Neural-network predictions for materials that may not exist (not first-principles results).

a film of vanadium(110) on tungsten trioxide (001) (monoclinic tungsten trioxide structure) was studied in ML-r²SCAN+rVV10 with HSE06 band edges, where its n-type Schottky barrier equals -0.01 eV.